Neural-network predictions for real and hypothetical materials (not simulated directly):

ML-r²SCAN with HSE06 band edges gives substitutional Mo on the vanadium site (Mo_V) in V2ZrCaO8 (I-4m2) (growth conditions giving the lowest defect formation energy) (remark: further charges may be stable) a formation energy with Fermi level in mid gap of -1.0 eV.

ML-r²SCAN+rVV10 gives Ba4Sn3Hg2Ge3 (P4/nmm) a shear modulus of 21 GPa.